compound, symmetry, system, theory, remark, result
Li2BeI4, I-4, (211) surface, ML-r2SCAN+rVV10, -, specific surface energy 0.27 J m-2
triclinic Ca₃In₆Sn₂PbO₁₈, #2, -, ML-r²SCAN, -, εs 13.6
CuTi4Te8, F-43m, -, ML-HSE, -, predicted band-gap energy 0.00 eV
cubic Fe₂W₃O₁₂, #230, (100)-oriented surface, an ML model of the study of adsorption in HSE06 (starting from r2SCAN's structures), -, hybrid-DFT (HSE06) adsorption energy for *H -0.54 eV
orthorhombic CoAgSn₄Ge₂W, #62, -, ML-r²SCAN, -, electrical resistivity at 300 K 56 micro-ohm cm
orthorhombic MgHf₂O₅, #63, -, ML-r²SCAN, -, ε∞ 3.53
Hf₂Ge(211) (I4/mcm)/Y₂GeO₅(201̄) (C2/c) stack, -, -, ML-r2SCAN+rVV10, this method failed a lab check, work of separation 1.82 J m-2
amorphous 57.4SiO₂-23.4TiO₂-6.4Al₂O₃-12.8ZrO₂ (mol%), -, -, ML-r2SCAN+rVV10, a learned potential made the glass, Young's modulus 76 GPa
"Si₁₋ₓGeₓ (x = 0.90625)/In₀.₅₆₂₅Al₀.₄₃₇₅As₀.₀₆₂₅P₀.₉₃₇₅ heterojunction, pseudomorphic on GaP(001)", -, -, ML-HSE06 with spin–orbit coupling, this method failed a lab check, conduction band lineup (In₀.₅₆₂₅Al₀.₄₃₇₅As₀.₀₆₂₅P₀.₉₃₇₅ measured from Si₀.₀₉₃₇₅Ge₀.₉₀₆₂₅) -0.15 eV
Pt₃Sn(111) in contact with Ta₃N₅(011) (pseudobrookite structure), -, -, ML-r2SCAN+rVV10 with HSE06 band edges, -, φBn 0.43 eV
CoSi₂(110) (Fm3̄m)/Ag₃AsS₃(112̄0) (R3c) interface, -, -, ML-r2SCAN+rVV10 with HSE06 band edges, this method failed a lab check, φBn 1.26 eV
HfO₂(110) (Fm3̄m)/LaYO₃(100) (Pnma) heterointerface, -, -, ML-r2SCAN+rVV10 with HSE06 band edges, -, valence band lineup (HfO₂ measured from LaYO₃) 0.30 eV
C8H6AgF6N4Sb, Fdd2, -, ML-HSE, -, predicted band-gap energy 3.14 eV
BaZrS3, Pnma, "Y on Ba's site, in the growth that favours it most", ML-r2SCAN+rVV10 with HSE06 band edges, further charges may be stable, defect formation energy at mid-gap -0.27 eV
monoclinic zinc disulfate, #14, -, ML-r²SCAN, -, electron effective mass 0.60 m₀
Y₂In contact to ZnTe(110), -, -, ML-r2SCAN with HSE06 band edges, this method failed a lab check, φBn 0.63 eV
hexagonal CaBe₃O₄, #190, -, ML-r²SCAN, -, effective hole mass 1.84 m₀
amorphous Si55Zn45 oxide, -, -, ML-r²SCAN, a learned potential made the glass, energy of formation -2.55 eV/atom
cubic Mg₂ZrO₄, #227, -, ML-r2SCAN+rVV10, -, bulk modulus B 155 GPa
tetragonal Ce₄TeSe₄, #87, -, ML-r²SCAN, -, shear modulus μ 27.5 GPa
tetragonal Li₆OsN₄, #137, -, ML-r²SCAN, -, bulk modulus B 87 GPa
"Al₀.₄₃₇₅Ga₀.₅₆₂₅As₀.₄₃₇₅Sb₀.₅₆₂₅/In₀.₈₇₅Al₀.₁₂₅As₀.₂₅P₀.₇₅ heterojunction, pseudomorphic on InP(001)", -, -, ML-HSE06 with spin–orbit coupling, this method failed a lab check, conduction band lineup (In₀.₈₇₅Al₀.₁₂₅As₀.₂₅P₀.₇₅ measured from Al₀.₄₃₇₅Ga₀.₅₆₂₅As₀.₄₃₇₅Sb₀.₅₆₂₅) -0.59 eV
orthorhombic Sc₄SbS₂, #63, -, ML-r²SCAN, -, electrical resistivity at 300 K 98 micro-ohm cm
monoclinic Zr₃Ni₄Cu₂, #12, -, ML-r²SCAN, -, ħω_p 3.50 eV